These calculated values have been blurred a little, so none is exact.

This section concerns migration of the Al(Cu)–V(Cu) pair in copper (Fm-3m, fcc), whose E_form(vacancy) in approximate r2SCAN is about 1.0 eV.
System: migration of the Zr(Rh)–V(Rh) pair in rhodium metal (Fm-3m, fcc); functional: approximate r2SCAN; E_form(vacancy): about 2.19 eV.
Entry for migration of the Ag(Mo)–V(Mo) pair in molybdenum (Im-3m, bcc): approximate r2SCAN E_form(vacancy) = 3.00 eV.
This section concerns Si migration by the vacancy mechanism in Ru (P63/mmc, hcp, on Ru's site, paired with a vacancy of Ru), whose E_form(vacancy) in approximate r2SCAN is 2.80 eV.
In the case of Pd migration by the vacancy mechanism in Ti (P63/mmc, hcp, on Ti's site, paired with a vacancy of Ti), the E_form(vacancy) from approximate r2SCAN is 2.53 eV.
Within approximate r2SCAN, the E_form(vacancy) for migration of the Ga(Rh)–V(Rh) pair in rhodium metal (Fm-3m, fcc) comes to about 2.07 eV.
Method: approximate r2SCAN; property: E_form(vacancy); structure: Ge migration by the vacancy mechanism in Nb (Im-3m, bcc, on Nb's site, paired with a vacancy of Nb); value: about 2.99 eV.
In the case of vacancy-mediated vanadium diffusion on the Ag sublattice in elemental silver (Fm-3m, fcc), the E_form(vacancy) from approximate r2SCAN is about 0.76 eV.
In approximate r2SCAN, the E_form(vacancy) associated with migration of the Ta(Ni)–V(Ni) pair in nickel (Fm-3m, fcc) is about 1.4 eV.
The approximate r2SCAN result for the E_form(vacancy) of migration of the W(Mo)–V(Mo) pair in molybdenum (Im-3m, bcc) is 3.4 eV.
What does approximate r2SCAN give for the E_form(vacancy) of migration of the Pt(Al)–V(Al) pair in aluminum (Fm-3m, fcc)? 0.91 eV.
